Calculated results with some random noise added

- alpha-quartz SiO$_{2}$ (P3$_{2}$21), germanium–oxygen defect pair (Ge$_{Si}$–O$_{i}$): approximate hybrid DFT (HSE06) binding energy for Ge$_{Si}^{0}$ + O$_{i}^{+}$ + h⁺ → (Ge$_{Si}$–O$_{i}$)$^{2+}$ (positive = bound) 0.54 eV
- polar orthorhombic HfO$_{2}$ (Pca2$_{1}$), zirconium–vacancy defect pair (Zr$_{Hf}$–V$_{O}$): approximate hybrid DFT (HSE06) binding energy for Zr$_{Hf}^{0}$ + V$_{O}^{0}$ → (Zr$_{Hf}$–V$_{O}$)$^{0}$ (positive = bound) 0.48 eV
- 4H-SiC, boron–vacancy defect pair (B$_{C}$–V$_{Si}$): approximate hybrid DFT (HSE06) (remark: B_C–v_Si(-1) can rearrange into a lower defect; B_C–v_Si can rearrange into a lower defect; v_Si can rearrange into a lower defect) binding energy for B$_{C}^{-}$ + V$_{Si}^{0}$ → (B$_{C}$–V$_{Si}$)$^{-}$ (positive = bound) 1.51 eV